Predictions of a model fitted to DFT for materials that may not exist:

compound  symmetry  theory  plasmonic quality −ε1/ε2 at 633 nm
Rh2Bi2Ag3Cu9Sr  Cmcm, no. 63  ML-DFT (r2SCAN)  0.30
NbSSe  R3m, no. 160  ML-DFT (r2SCAN)  0.00
V6MgS12  P2_1/m, no. 11  ML-DFT (r2SCAN)  0.00
Tl3Th  Pm-3m, no. 221  ML-DFT (r2SCAN)  0.85
SrLa6MgPt  Fm-3m  ML-DFT (r2SCAN)  0.70
Sr2Ni3AgAs4  P-4m2  ML-DFT (r2SCAN)  0.60
La2CuAg  P21/m  ML-DFT (r2SCAN)  0.71
Al3Pt4Mg2  Cmce, no. 64  ML-DFT (r2SCAN)  0.68
Sn2Mg4Ba  P4_2/mnm, no. 136  ML-DFT (r2SCAN)  0.10
Au3Ni2Cd3Al3Hf9  P-62m, no. 189  ML-DFT (r2SCAN)  0.03
Zn4PdSc2  Cmmm, no. 65  ML-DFT (r2SCAN)  0.48
CoNbHoGe6  R3m, no. 160  ML-DFT (r2SCAN)  0.00
Ra3Ag2Ti4  C2/m  ML-DFT (r2SCAN)  0.14
RuCoPbO6  P312, no. 149  ML-DFT (r2SCAN)  0.03
Al7In6Cu4Ag6  R-3m  ML-DFT (r2SCAN)  0.85
Cu4Pt7Ti3  Cmmm, no. 65  ML-DFT (r2SCAN)  0.00
InSn3  Cmmm  ML-DFT (r2SCAN)  1.55
B4Rh5Al  P-1  ML-DFT (r2SCAN)  0.00
Ni6In5Sc4Ca9  P-3m1, no. 164  ML-DFT (r2SCAN)  0.20
CaRu2  Fd-3m  ML-DFT (r2SCAN)  0.66
PdIr2Mg3La3  P-62m, no. 189  ML-DFT (r2SCAN)  0.19
BaLa7Zn21Si3Ge8  R-3m  ML-r2SCAN+rVV10  0.05
Zr3PtZn2  P4/mmm  ML-DFT (r2SCAN)  0.18
Ho2NiSi6  Amm2  ML-DFT (r2SCAN)  0.04
In2Mg2Sr  I4/mmm, no. 139  ML-DFT (r2SCAN)  0.55
RhRu14Nb7Ti23  P-3m1, no. 164  ML-DFT (r2SCAN)  0.00
B2PtGa3  P6_3/mmc, no. 194  ML-DFT (r2SCAN)  0.08
RuYSi3  I4mm, no. 107  ML-DFT (r2SCAN)  0.06
AuPdThSi2  I-4m2, no. 119  ML-DFT (r2SCAN)  0.00
ZnBi4Sc  F-43m, no. 216  ML-DFT (r2SCAN)  0.43
Sn2In4Au3Ca2  Cmmm, no. 65  ML-DFT (r2SCAN)  0.37
Ni3Pt2La  P6/mmm, no. 191  ML-DFT (r2SCAN)  0.22